SrInIO6 (space group P312) | ML-DFT-HSE06 | estimated Eg^dir (with SOC) 4.25 eV
PbZn(OH)6 (space group R-3) | ML-DFT-r2SCAN | estimated Eg^dir (with SOC) 2.00 eV
AuInTe2 (space group P4_2/m) | ML-r2SCAN+rVV10 | estimated Eg^dir (with SOC) 1.93 eV
ZnAu2F8 (space group I422) | ML-r2SCAN+rVV10 | estimated Eg^dir (with SOC) 2.23 eV